Machine-learned estimates follow: all values approximate what the named method would give, and none is a calculation or measurement. Some random noise has been added.

If ML-HSE06 is used for the 1NN complex of the Si_Zr substitutional defect with the Sn_Zr substitutional defect in ZrO2, the resulting pair binding energy (neutral charge states, negative if unbound) is 0.1 eV.
When a complex of an extra Mn atom between lattice sites and a single Ru interstitial at nearest-neighbour separation in zircon, ZrSiO4 is treated with ML-HSE06, the defect-pair binding energy (all species neutral, positive for attraction) is 0.3 eV.
For N at an interstitial site and one Bi atom in place of a host As atom in adjacent positions in the GaAs (F-43m) lattice, the pairing energy (isolated neutral defects minus neutral pair, positive if bound) expected from ML-HSE06 is 0.3 eV.
The value we adopt for the ML-HSE06 pairing energy (isolated neutral defects minus neutral pair, positive if bound) of a complex of the Si_N substitutional defect and the Nb_i defect at nearest-neighbour separation in AlN (P63mc) is about 5.78 eV.
With ML-HSE06, the pair binding energy for the first-neighbour pair formed by one Pt atom in an interstitial position and Ba on the Ga sublattice in GaN (P63mc) (remark: all defects neutral) is about 2.8 eV.
In the ML-HSE06 description of the product of an extra Fe atom between lattice sites falling into a single Ga vacancy in GaAs (remark: all defects neutral), the defect-defect binding energy is 4.0 eV.
Applied to the Be-on-Al substitution and one C atom in place of a host Al atom in adjacent positions in the Al2O3 (R-3c) lattice (remark: all defects neutral), ML-HSE06 gives the defect-defect binding energy as about 6.1 eV.
For C substituting for O immediately neighbouring interstitial Fe in SnO2 (P42/mnm), the binding energy (drop in energy from two distant neutral defects to one neutral pair) at the ML-HSE06 level of theory is 3.08 eV.
This section concerns Sc at an interstitial site in the first coordination shell of one H atom in place of a host C atom in SiC (P63mc), whose binding energy (separated minus paired, all defects neutral) in ML-HSE06 is about 4.03 eV.
Density functional theory with ML-HSE06 puts the pair binding strength (energy by which the neutral pair lies below its separate neutral constituents) for the nearest-neighbour pair of one Zn atom in an interstitial position and Cu occupying one Cd site in CdTe at 1.7 eV.
Applied to a pair of adjacent defects in zinc-blende ZnSe comprising a single F interstitial and the H-on-Se substitution, ML-HSE06 gives the defect binding energy (pair and separate parts all uncharged, positive means bound) as 2.82 eV.
The ML-HSE06 functional places the pairwise binding energy for Na at a site normally held by La and the Ni_i defect side by side in La2O3 (P-3m1) (remark: all defects neutral) at 5.5 eV.
The ML-HSE06 neutral complex binding energy for the nearest-neighbour configuration of a single Mn interstitial and Cu at an interstitial site in zinc-blende InP is 0.9 eV.
Result for the Na-on-Al substitution adjacent to Sb at a site normally held by Al in θ-Al2O3, ML-HSE06 level, neutral-pair binding energy: 7.1 eV.
Method: ML-HSE06; property: defect-pair binding energy (all species neutral, positive for attraction); structure: zinc-blende InP with a single Ge atom replacing In sitting right next to the C-on-P substitution; value: 1.72 eV.
With the ML-HSE06 functional, the neutral-pair binding energy (positive when the pair is more stable than its separate neutral parts) for HfSiO4 (I41/amd) with the Br-on-O substitution sitting right next to the Ni_i defect works out to about 0.02 eV.
